Machine-learning estimates, not calculations

Compound, Method, Remark, Result
orthorhombic ZrPtGe(100) on cubic LaPt2(111), surrogate r²SCAN+rVV10, -, separation work 3.05 J/m²
cerium(001)/vanadium monoboride (111) (CrB structure) interface, surrogate r²SCAN+rVV10, "this method has passed no lab check, and failed one on pairs that react", ideal work of separation (W_sep) 3.33 J/m²
C15 YNi2(111) on tetragonal cobalt distannide (101), surrogate r²SCAN+rVV10, -, separation work 2.83 J/m²
delafossite PtCoO2(0001) on hexagonal molybdenum ditelluride (0001), surrogate r²SCAN+rVV10, this method failed a lab check: work of separation, separation work 2.25 J/m²
ruthenium(0001)/dimolybdenum carbide (101) (ζ-Fe2N structure) interface, surrogate r²SCAN+rVV10, "this method has passed no lab check, and failed one on pairs that react", ideal work of separation (W_sep) 4.56 J/m²
P4/nmm Bi2OS2(001) on P4/nmm SnO(001), surrogate r²SCAN+rVV10, -, separation work 0.45 J/m²
tetragonal Ta4N5(001) on hexagonal titanium monoselenide (10-10), surrogate r²SCAN+rVV10, -, separation work 1.14 J/m²
L12 HfIr3(111) on hexagonal Al5C3N(0001), surrogate r²SCAN+rVV10, this method failed a lab check: work of separation, separation work 2.39 J/m²
P4/nmm ZrS(001) on P4/mmm FePt(101), surrogate r²SCAN+rVV10, -, separation work 1.46 J/m²
I41md TaAs(103) on P-6m2 MoC(10-10), surrogate r²SCAN+rVV10, -, separation work 2.35 J/m²
orthorhombic YGe(010) on orthorhombic copper monotelluride (001), surrogate r²SCAN+rVV10, -, separation work 1.24 J/m²
hexagonal Ti2AlC(0001) on A15 trichromium silicide (100), surrogate r²SCAN+rVV10, -, separation work 4.75 J/m²
Pnma CaSnO3(010) on Pnma Sr2Sn(001), surrogate r²SCAN+rVV10, -, separation work 1.78 J/m²
bcc sodium(111) on perovskite Ti3AlC(110), surrogate r²SCAN+rVV10, -, separation work 1.33 J/m²
cubic lanthanum monoselenide (100) on α-Mg3Sb2(10-11), surrogate r²SCAN+rVV10, this method failed a lab check: work of separation, separation work 1 J/m²
rhombohedral Ti8C5(01-12) on tetragonal SrGa4(112), surrogate r²SCAN+rVV10, -, separation work 2.44 J/m²
hexagonal yttrium diboride (10-11) on orthorhombic vanadium monoboride (010), surrogate r²SCAN+rVV10, -, separation work 3.94 J/m²
hexagonal titanium(0001) on hexagonal LaZn5(0001), surrogate r²SCAN+rVV10, -, separation work 3.64 J/m²
cubic silicon(110) on tetragonal magnesium fluoride (100), surrogate r²SCAN+rVV10, -, separation work 0.46 J/m²
orthorhombic indium phosphate (010) on orthorhombic barium metasilicate (001), surrogate r²SCAN+rVV10, -, separation work 0.8 J/m²
cubic lead titanate (100) on hexagonal boron nitride (0001), surrogate r²SCAN+rVV10, -, separation work 0.44 J/m²
cubic Mo3Ge(111) on tetragonal tantalum phosphide (101), surrogate r²SCAN+rVV10, -, separation work 4.01 J/m²
hexagonal ruthenium(10-11) on tetragonal molybdenum dioxide (101), surrogate r²SCAN+rVV10, -, separation work 3.16 J/m²
P4/mmm MnAl(001) on Fd-3m MgCu2(110), surrogate r²SCAN+rVV10, -, separation work 3.05 J/m²
Cmcm TaB(001) on C2/m CuAl(11-2), surrogate r²SCAN+rVV10, -, separation work 4.1 J/m²
bcc cesium(100) on monoclinic lithium orthotantalate (001), surrogate r²SCAN+rVV10, this method failed a lab check: work of separation, separation work 0.53 J/m²
pyrite-type palladium diarsenide (110) on tetragonal Ba2Nb5O9(001), surrogate r²SCAN+rVV10, -, separation work 1.16 J/m²
indium(101)/palladium silicide (10−11) (Fe2P structure) interface, surrogate r²SCAN+rVV10, "this method has passed no lab check, and failed one on pairs that react", ideal work of separation (W_sep) 1.94 J/m²
rock-salt gadolinium antimonide (100) on hexagonal zinc(0001), surrogate r²SCAN+rVV10, -, separation work 1.22 J/m²
L12 ScRh3(111) on fcc rhodium(111), surrogate r²SCAN+rVV10, -, separation work 5.03 J/m²
cubic lanthanum monosulfide (100) on Pu2C3-type yttrium sesquicarbide (100), surrogate r²SCAN+rVV10, -, separation work 1.3 J/m²
hexagonal Y5Ge3(0001) on fcc gold(111), surrogate r²SCAN+rVV10, -, separation work 3.13 J/m²